Estimated by a model fitted to DFT

La2O3, K substituting La and migrating via a La vacancy in the -5 charge state, hexagonal by ML-r2SCAN -> migration enthalpy 1.92 eV
α-Al2O3, one In atom in place of a host Al atom directly beside the Cl interstitial by ML-predicted HSE06 -> binding energy when E_F lies at mid-gap 0.32 eV
bulk 2H-MoS2, Cl in place of one S atom paired with a Cu_i interstitial by surrogate HSE06 -> binding energy for Cl_S(0) + Cu_i(+1) → Cl_S–Cu_i(+1) 0.07 eV
zinc-blende InP, Li on In's site next to interstitial H by ML-predicted HSE06 -> binding energy (positive if they attract) (Fermi level at the valence band's top) 0.98 eV
bixbyite In2O3 (space group Ia-3), Y_In substitutional defect next to one Mg atom in place of a host In atom by ML-estimated HSE06 -> binding energy (positive if they attract) (Fermi level at mid-gap) 0.03 eV
monoclinic ZrO2 (space group P21/c), nearest-neighbour pair of Be occupying one Zr site and W substituting for Zr by estimated HSE06 (remark: shallow levels aren't counted) -> transition level above valence band (0/-1) 3.47 eV
Y3Al5O12, Mo_int, q = +3, garnet by ML-r2SCAN -> migration barrier 1.39 eV
rock-salt MgO, P at a site normally held by O in the first coordination shell of Li on the Mg sublattice by ML-estimated HSE06 -> binding energy, neutral complex from neutral partners 2.89 eV
4H-SiC, Te_Si substitution beside Ge on the C site by surrogate HSE06 (remark: shallow levels aren't counted) -> +2/0 thermodynamic level below the CBM 0.84 eV
c-BN, Sr substituting for B in the first coordination shell of As on the N sublattice by ML-HSE06 -> binding energy in the neutral charge state 0.89 eV
β-Ga2O3, P_O–V_O complex carrying total charge +1 by ML-r2SCAN -> migration energy 2.49 eV
zircon, ZrSiO4, first-neighbour pair formed by C occupying one O site and O occupying one Si site by surrogate HSE06 (remark: shallow levels aren't counted) -> ε(+1/0) referenced to the valence band edge 3.69 eV
zinc-blende GaSb, single Sb vacancy with O at a site normally held by Sb as its nearest neighbour by ML-estimated HSE06 -> binding energy (Fermi level at the valence band's top) 0.39 eV
AlAs (space group F-43m), Re in interstitial configuration, q = +1, zinc-blende by ML-HSE06 -> migration enthalpy 1.24 eV
rutile TiO2 (space group P42/mnm), first-neighbour pair formed by a single Li interstitial and the H interstitial by ML-HSE06 (remark: shallow levels aren't counted) -> +2/+1 transition level relative to the CBM (downward) 0.15 eV
CaF2 (space group Fm-3m), nearest-neighbor pair of a N_i interstitial and a Li atom occupying a Ca site by estimated HSE06 (remark: shallow levels aren't counted) -> ε(+1/0) above the valence band maximum 3.03 eV
monoclinic HfO2, interstitial Cu next to the B_Hf substitutional defect by surrogate HSE06 -> binding energy associated with B_Hf(-1) + Cu_i(0) → B_Hf–Cu_i(-1) 2.08 eV
quartz-type GeO2, Cu on Ge's site next to Na on Ge's site by ML-estimated HSE06 (remark: shallow levels aren't counted) -> (-1/-2) level measured from the valence band maximum 2.47 eV
C (space group Fd-3m), N_i defect with one Cu atom in an interstitial position as its nearest neighbour by ML-HSE06 -> charge-neutral pair binding energy 3.62 eV
zinc-blende ZnSe, Cu_Zn-Hf_Zn complex by ML-estimated HSE06 -> fixed-charge binding energy for Cu_Zn(-1) + Hf_Zn(+1) → Cu_Zn–Hf_Zn(0) 0.51 eV
bixbyite Y2O3, S on the O sublattice next to a single B atom replacing Y by ML-predicted HSE06 (remark: shallow levels aren't counted) -> thermodynamic charge transition level (+5/+4) from the valence band 0.04 eV
wurtzite BeO, Ca_Be substitution paired with a N_O substitution by ML-HSE06 -> binding energy (positive if they attract) (Fermi level at the conduction band's bottom) -0.64 eV
α-quartz SiO2, Hf_Si-Lu_Si pair by ML-estimated HSE06 (remark: shallow levels aren't counted) -> (0/-1) level measured from the valence band maximum 2.4 eV
wurtzite GaN (space group P63mc), complex of In in place of one Ga atom and a Mo atom occupying a Ga site by ML-HSE06 -> binding energy for all-neutral constituents 0.05 eV